Estimates from a network trained on simulations for materials that may not exist (not simulated directly):

ML-r2SCAN+rVV10 run on α-Al (110)/monoclinic HfSe3 (001) junction (remark: this method failed a lab check) finished: work of interfacial separation = 0.80 J/m^2
ML-r2SCAN with HSE06's shift run on amorphous Si75P16Al9 oxide (remark: a learned potential made the glass; this method failed a lab check) finished: estimated Tauc band gap = 7.63 eV
ML-r2SCAN+rVV10 run on La2Ta2O7I2 (P42/m), one lanthanum and one iodine atom with their lattice sites swapped, charge: 0 finished: swap energy ΔE_swap for two nearby atoms = 6.95 eV
ML-r2SCAN+rVV10 run on a-Ta0.55Sr0.45O1.82 (remark: a learned potential made the glass) finished: mass density (ρ) = 6.51 g cm⁻³
ML-r2SCAN+rVV10 run on amorphous aluminum yttrium silicon oxynitride (Y/(Al+Y+Si) = 0.42, Si/(Al+Y+Si) = 0.15, N/(N+O) = 0.39) (remark: a learned potential made the glass) finished: elastic modulus = 135 GPa
ML-r2SCAN+rVV10 run on body-centered cubic Li (110)/ε-GaSe (0001) junction (remark: this method failed a lab check) finished: work of interfacial separation = 0.68 J/m^2
ML-r2SCAN+rVV10 run on P63/mmc MoS2(0001) on P-421c Pd4Se(001) (remark: this method failed a lab check) finished: work of interfacial separation = 1.52 J/m^2
ML-r2SCAN+rVV10 run on CsAgPSe2N (P21/m) finished: incompressibility = 21.9 GPa
ML-HSEsol run on SrZnGeTe4 (Ama2) finished: estimated Eg = 1.01 eV
ML-r2SCAN, from the Fermi surface run on Mg2Sn2Ge (C2/c) finished: average unscreened plasma frequency = 4.78 eV
ML-r2SCAN+rVV10 run on Ba2Sr4Cr3O12 (Pna21) finished: incompressibility = 92 GPa
ML-DFT-r2SCAN run on amorphous SiO2/IrRu interface (remark: a learned potential made the glass; this method failed a lab check) finished: Φm,eff = 4.54 eV